| compound | space group | functional | remark | result |
|---|---|---|---|---|
| junction between Ge and Al0.0625Ga0.9375As0.625Sb0.375, coherently strained to (001)-oriented In0.25Ga0.75As | - | ML-HSE06 with spin–orbit coupling | this method failed a lab check | CBO (second layer − the first layer) 0.20 eV |
| Rh2La | P-3 | ML-DFT-r2SCAN | - | room-temperature resistivity 75 μΩ cm |